Estimated by a model fitted to DFT

| Formula | Case | Method | Result |
|---|---|---|---|
| hexagonal GaN | As on Ga's site next to Li on Ga's site | surrogate HSE06 | binding energy for all-neutral constituents 5.38 eV |
| diamond | nearest-neighbor pair of a potassium interstitial and substitutional nitrogen on the carbon sublattice | ML-estimated HSE06 | binding energy for N_C(0) + K_i(+1) → N_C–K_i(+1) 0.83 eV |
| rhombohedral perovskite LaAlO3 | Sn_Al-H_i complex | surrogate HSE06 | binding energy for Sn_Al(+1) + H_i(+1) → Sn_Al–H_i(+2) -0.07 eV |
| 2H-MoS2 | complex of one W atom in place of a host Mo atom and Sb on the Mo sublattice at nearest-neighbour separation | surrogate HSE06 | binding energy (Fermi level at the conduction band's bottom) -0.11 eV |
| silicon | Zn_Si-Mn_i pair | estimated HSE06 | binding energy associated with Zn_Si(-2) + Mn_i(+1) → Zn_Si–Mn_i(-1) 1.5 eV |
| baddeleyite-type HfO2 | Si on the Hf sublattice and Re occupying one Hf site on neighbouring sites | ML-estimated HSE06 | binding energy (positive if they attract) (Re_Hf(-1) + Si_Hf(-1) → Re_Hf–Si_Hf(-2)) 0.16 eV |
| zinc-blende CdTe | Ag atom occupying a Cd site next to a Cr_i interstitial | ML-predicted HSE06 | binding energy (positive if they attract) (Ag_Cd(-1) + Cr_i(0) → Ag_Cd–Cr_i(-1)) 0.13 eV |
| alpha-Al2O3 | Ca_Al-Fe_i pair | surrogate HSE06 | neutral-state association energy 4.74 eV |